Surrogate-model predictions for materials that may not exist:

Sr$_x$Pb$_{1-x}$SnO$_3$ (x = 0.5)/Ba$_x$Pb$_{1-x}$SnO$_3$ (x = 0.5) interface, coherently strained to (001)-oriented SrTiO$_3$ | an ML model of a dielectric-dependent hybrid + SOC (remark: this method failed a lab check) | electron barrier from the first layer into the second: -0.6 eV
largely disordered Zr$_3$Ti gate electrode on amorphous ZrO$_2$ | ML-r2SCAN (remark: a learned potential made the glass; this method failed a lab check) | effective work function: 3.6 eV
CsOH (space group Cmc2$_1$) | ML-r2SCAN | static dielectric constant: 10
Ba$_3$Ga$_2$O$_6$ (space group R$\bar{3}$) | ML-r2SCANh | formation energy: -2.6 eV per atom
La$_2$FeCuC (111) (space group P4/mmm) | ML-RPBE | adsorption energy of O by RPBE: -2.2 eV
cubic BaSnO$_3$ (100) covered by M'-GdTaO$_4$ (010) | ML-r2SCAN+rVV10 with HSE06 band edges (remark: 4f levels left out) | valence offset (film less substrate): -1.0 eV
Ni$_2$RhSn (110) (space group Fm$\bar{3}$m) | ML-BEEF-vdW, on RPBE's structures | adsorption energy of C by BEEF-vdW: 1.8 eV
SiH$_{16}$N$_3$F$_{11}$ (space group P$\bar{1}$) | ML-r2SCAN+rVV10 (remark: without LO-TO splitting) | highest zone-center phonon frequency: 3530 cm⁻¹
Pd$_8$PtGe$_2$ (space group C2/m) | ML-r2SCAN | plasma frequency: 4.1 eV
SrCs$_2$S$_2$ (0001) (space group P$\bar{3}$m1), from the bulk band edges | ML-r2SCAN | ionization potential: 2.2 eV
MnSnSe$_3$ (space group P2$_1$/m) | ML-r2SCAN+rVV10 | estimated band gap: 0.0 eV
SrCa2Br6·5H2O (space group C2/c) | ML-HSE06 | estimated band gap: 5.7 eV
ZnS0.5Te0.5/GaAs0.625Sb0.375 on Zn0.625Cd0.375Se(001) | ML-HSE06 + SOC (remark: this method failed a lab check) | hole barrier from the first layer into the second: -0.9 eV
Li(110) on TiSi2(010) (C54 structure) | ML-r2SCAN+rVV10 (remark: this method failed a lab check) | work of separation: 1.9 J/m²
V$_6$Os$_7$Th$_2$C$_3$ (100) (space group Pmm2) | ML-RPBE | adsorption energy of H by RPBE: -0.8 eV
CoPt$_2$CuAs (space group Pmn2$_1$) | ML-r2SCAN | bulk modulus: 179 GPa
AlMn$_2$Pd$_5$ (space group I4/mmm) | ML-r2SCAN | shear modulus: 65 GPa
K1 Se8 Ti5 (space group C2/m) | ML-HSE06 | estimated band gap: 0.6 eV
Si (100) covered by TiIr, with Zn segregation | ML-r2SCAN with HSE06 band edges (remark: this method failed a lab check) | electron barrier: 0.4 eV
C$_6$H$_4$BF$_3$O$_2$ (space group P$\bar{1}$) | ML-HSE06 | estimated band gap: 4.1 eV
BeTe (001) covered by V$_3$Sb | ML-r2SCAN with HSE06 band edges (remark: this method failed a lab check) | electron barrier: 1.9 eV
Mg$_4$B$_6$O$_{13}$ (space group I$\bar{4}$3m), missing Mg atom (VMg), in the growth limit that most favours this defect | ML-r2SCAN with HSE06 band edges (remark: further charges may be stable) | formation energy with Fermi level in mid gap: 1.2 eV
Rb$_2$CuCdCl$_6$ (space group Fm$\bar{3}$m) | ML-HSEsol | estimated band gap: 1.8 eV
single-layer Bi$_2$Te$_3$ in contact with ZrTe$_2$ | ML-r2SCAN+rVV10 | unrelaxed work of separation: 0.3 J/m²